formula	space group	case	method	remark	result
tetragonal SrMg₂Hf₂O₇	#139	-	ML-G0W0 with spin-orbit coupling	-	predicted energy gap 6.13 eV
P63/mmc MoSe2(0001) on I41/amd ScAsO4(100)	-	-	ML-r²SCAN+rVV10 with HSE06 band edges	-	valence band offset of MoSe₂ with respect to ScAsO₄ 3.76 eV
InₓGa₁₋ₓAs (x = 0.5625)/In₀.₃₇₅Ga₀.₆₂₅As₀.₅₆₂₅Sb₀.₄₃₇₅ heterojunction on InP(001)	-	-	ML-HSE06+SOC	this method failed a lab check	valence band offset of In₀.₅₆₂₅Ga₀.₄₃₇₅As with respect to In₀.₃₇₅Ga₀.₆₂₅As₀.₅₆₂₅Sb₀.₄₃₇₅ -0.47 eV
orthorhombic PbFeV₅O₁₁	#36	-	ML-r²SCAN+U	without LO-TO splitting	highest optical phonon frequency at Γ 770 cm⁻¹
tetragonal NiMn₃Sn₂(AsO₄)₆	#139	-	ML-r²SCAN+U	-	hole effective mass m_h* 5.1 mₑ
glassy Se₄₃Sb₃₂S₂₅	-	-	ML-r²SCAN with HSE06's shift	a learned potential made the glass; this method failed a lab check	predicted E_g (Tauc) 1.34 eV
glassy Si₀.₅₈Ca₀.₄₂O₁.₂₇N₀.₂₁	-	-	ML-r²SCAN+rVV10	a learned potential made the glass	Young's modulus E 83 GPa
monoclinic Na₂Er₂B₂SeO₁₀	#14	(1 1 -1) facet, from the bulk band edges	ML-r²SCAN	4f levels left out	ionisation energy 6.52 eV
rhombohedral Sc₂Sb₁₇	#166	-	ML-PBEsol	-	E_form -0.12 eV/atom
hexagonal Ce₂W₂C₃	#194	-	ML-r²SCAN	-	plasma energy 2.14 eV
MgₓZn₁₋ₓO (x = 0.3125)/Mg₀.₂₅Cd₀.₁₂₅Zn₀.₆₂₅O heterojunction on ZnO(0001)	-	-	ML-HSE06+SOC	this method failed a lab check	conduction band offset of Mg₀.₂₅Cd₀.₁₂₅Zn₀.₆₂₅O with respect to Mg₀.₃₁₂₅Zn₀.₆₈₇₅O -0.44 eV
melt-quenched amorphous W₈₄Ta₁₆	-	-	ML-r²SCAN	a learned potential made the glass; the modulus is about 15% above a fully relaxed glass's	Young's modulus E 217 GPa
glassy SiO₂-Ta₂O₅ (molar ratio 95.8:4.2)	-	-	an ML model of a learned potential	-	density 2.58 g cm⁻³
Ni3B on AlGaAs2(001)	-	-	ML-r²SCAN with HSE06 band edges	this method failed a lab check	n-type SBH 0.94 eV
K (110)/ZrSiO₄ (100) (zircon structure) interface	-	-	ML-r²SCAN+rVV10	this method failed a lab check	work of separation 0.58 J/m^2
orthorhombic NH₄LiBeF₄	#33	-	ML-r²SCAN	-	average electron effective mass 0.62 mₑ
AuAl₂/c-BN (110) interface	-	-	ML-r²SCAN with HSE06 band edges	this method failed a lab check	n-type SBH 2.49 eV
crystalline Mg₃ReC₄ electrode on a-HfO₂, with 4.5 interfacial O atoms per nm²	-	-	ML-r²SCAN	a learned potential made the glass	work of separation W_sep without relaxation 3.48 J/m^2
monoclinic V₃WMo	#12	-	ML-PBEsol	-	bulk resistivity at room temperature 17.6 μΩ cm
monoclinic Ti₂₄Ta₂O₅₃	#5	-	ML-r²SCAN+U	-	hole effective mass m_h* 6.2 mₑ
tetragonal Pb₂TiO₄	#135	(1 0 0) facet, from the bulk band edges	ML-HSE06	-	ionisation energy 5.06 eV
Mg2NbN3	C222	-	ML-r²SCAN	-	E_form -1.13 eV/atom
cubic TiVWMo	#216	(1 0 0) facet	ML-r²SCAN	-	work function φ 3.70 eV
La3IrIn3Si2	P-62m	-	ML-r²SCAN	-	E_form -0.77 eV/atom
glassy Si₀.₆₉Sc₀.₃₁O₁.₃₄N₀.₃₄	-	-	ML-HSE06	a learned potential made the glass	predicted band gap including tail states 4.50 eV
triclinic B₅Te₃RhO₁₈	#2	-	ML-G0W0 with spin-orbit coupling	-	predicted energy gap 3.25 eV
monolayer GaS on VN(100)	-	-	ML-r²SCAN+rVV10 with HSE06 band edges	this method failed a lab check	n-type SBH 0.40 eV
Cmmm BiTi8O7(010) on I4/mmm K2UO4(001)	-	-	ML-r²SCAN+rVV10	this method failed a lab check	work of separation 1.10 J/m^2
tetragonal SrNi₂O₄	#141	-	ML-HSE06	-	electronic part of the relative permittivity (ε_el) 4.84
orthorhombic NbTe₂Br₆	#26	-	ML-r²SCAN+rVV10	-	average electron effective mass 2.39 mₑ
glassy Te₄₉Se₃₁Sb₂₀	-	-	ML-r²SCAN+D3	a learned potential made the glass	ΔE_form 0.00 eV/atom
cubic Ca₃Hg₃Sb₄	#220	-	ML-HSE06+D3	-	E_form -0.60 eV/atom